Surrogate-model predictions

According to estimated r²SCAN+rVV10, Pm-3m LaPb3(100) on Fm-3m Co2MnGe(100) has a work of separation of 2.7 J/m².
According to estimated r²SCAN+rVV10, AlO$_{2}$H(100) covered by potassium azide (112) has a work of separation of 0.4 J/m².
According to estimated r²SCAN+rVV10, K$_{2}$MgH$_{4}$(001) covered by strontium tungstate (001) has a work of separation of 0.5 J/m².
According to estimated r²SCAN+rVV10, tantalum(110) covered by titanium ditelluride (0001) has a work of separation of 2 J/m².
According to estimated r²SCAN+rVV10, Pm-3m AuZn(100) on P4/nmm TaMoN(001) has a work of separation of 2.1 J/m².
At the estimated r²SCAN+rVV10 level, tantalum(110) covered by NdCd(111) shows a work of separation of 2.8 J/m².
According to estimated r²SCAN+rVV10, Pm-3m ScPt(110) on P-3m1 SrMg2Sb2(10-11) (remark: this method failed a lab check: work of separation) has a work of separation of 1.3 J/m².
At the estimated r²SCAN+rVV10 level, lanthanum yttrium oxide (100) covered by sodium(100) (remark: this method failed a lab check: work of separation) shows a work of separation of 0.5 J/m².